Estimates, from a fitted model

Columns: ML-estimated total thermal conductivity [W/(m K)]; ML-estimated highest phonon frequency [cm⁻¹]; ML-estimated energy of formation [eV/atom]; ML-estimated average atomic volume [Å³]; ML-estimated Debye temperature θ_D [K]
Sr0.3Ca0.7F2 | 4.0 366 -4.23 14.33 450
Mg2FeSb2 | 2.4 273 -0.32 22.8 260
Gd0.98Sc0.02VO4 | 8 878 -3.16 13.68 400
TbTlSe2 (R-3m) | 1.1 162 -1.52 28.7 180
Zr0.8Ti0.2CoSb | 12 270 -0.76 18.27 390
Sc0.9Ti0.1F3 (Pm-3m, #221) | 6.2 573 -4.15 15.86 470
OsSr2O4 | 6.5 703 -2.36 13.83 400
TmNiAs (F-43m) | 3.1 211 -1.10 17.64 340